{"compound": "Ca₂Au₇Ga", "space_group": "No. 115", "method": "ML-DFT-r2SCAN", "unscreened plasma frequency [eV]": 4.83}
{"compound": "Pd₃Mg₂Ga₈", "space_group": "No. 65", "method": "ML-DFT-r2SCAN", "unscreened plasma frequency [eV]": 5.55}
{"compound": "AlGaN₂(100) [Pmc2₁] [wurtzite (11-20)] on a CaTe(100) [Fm3̄m] substrate", "method": "ML-r2SCAN+rVV10 with HSE06 band edges", "ΔE_v (AlGaN₂ relative to CaTe) [eV]": -1.77}
{"compound": "BeFe₃Mo₄", "space_group": "No. 62", "method": "ML-DFT-r2SCAN", "unscreened plasma frequency [eV]": 2.65}
{"compound": "SrSiF6", "space_group": "P42/mcm", "method": "ML-DFT-r2SCAN", "remark": "without LO-TO splitting", "maximum zone-center phonon frequency (no LO-TO splitting) [cm-1]": 771}
{"compound": "Nb₃Sn/BP(001) stack", "method": "ML-r2SCAN with HSE06 band edges", "remark": "this method failed a lab check", "n-type barrier height [eV]": 1.04}
{"compound": "Ir(001) on N-ended ε-Fe2N-type Ta₂N(0001)", "method": "ML-r2SCAN+rVV10", "remark": "this method failed a lab check", "interface separation energy [J/m2]": 3.23}
{"compound": "CaAlPPdN₂O₁₀", "space_group": "No. 2", "method": "ML-DFT-r2SCAN", "remark": "without LO-TO splitting", "maximum zone-center phonon frequency (no LO-TO splitting) [cm-1]": 1480}
{"compound": "KNbO3/SrZr0.25Ge0.75O3 on YScO3(001)", "method": "an ML model of a dielectric-dependent hybrid + SOC", "remark": "this method failed a lab check", "ΔE_v (KNbO₃ relative to SrZr₀.₂₅Ge₀.₇₅O₃) [eV]": 0.00}
{"compound": "Ca2AlCrO5", "space_group": "Ima2", "method": "ML-DFT-r2SCAN", "remark": "without LO-TO splitting", "maximum zone-center phonon frequency (no LO-TO splitting) [cm-1]": 853}
{"compound": "SrPt", "space_group": "No. 63", "method": "ML-DFT-r2SCAN", "bulk elastic modulus [GPa]": 55}
{"compound": "LaGaTe₂", "space_group": "No. 11", "method": "ML-DFT-HSE06", "predicted E_gap [eV]": 1.44}
{"compound": "WB2 on 4H-SiC(0001)", "method": "ML-DFT-r2SCAN", "interfacial energy σ [J/m2]": 1.33}
{"compound": "MgV2O6", "space_group": "C2/m", "system": "W on V's site", "method": "an ML model of the study of a defect (r2SCAN, against HSE06's band edges, with one trapped carrier's self-interaction removed)", "remark": "further charges may be stable", "defect formation energy E_f (E_F at midgap, most favorable chemical potentials) [eV]": -0.03}
{"compound": "YTi₂Rh₃", "space_group": "No. 123", "system": "(101) face", "method": "ML-DFT-PBEsol", "workfunction [eV]": 3.67}
{"compound": "crystalline Pd3Zr on amorphous ZrO2", "method": "ML-DFT-r2SCAN", "remark": "a learned potential made the glass", "rigid work of separation [J/m2]": 3.08}